At the ML-r2SCAN+rVV10 level, Na(110) on Ta2O5(110) (B-type pentoxide structure) (remark: this method failed a lab check) shows a work of adhesion (lesser of the work of separation and twice the metal surface energy) of 0.5 J/m2.
According to ML-r2SCAN+rVV10, CuZn(110) on IrSi(011) (MnP structure) (remark: this method failed a lab check) has a work of adhesion (lesser of the work of separation and twice the metal surface energy) of 2.9 J/m2.
According to ML-r2SCAN+rVV10, the Ni (111)/NiSi₂ (110) interface (remark: this method failed a lab check) has a work of adhesion (lesser of the work of separation and twice the metal surface energy) of 4.0 J/m2.
According to ML-r2SCAN+rVV10, the Ca (111)/KMgF₃ (110) interface (remark: this method failed a lab check) has a work of adhesion (lesser of the work of separation and twice the metal surface energy) of 0.7 J/m2.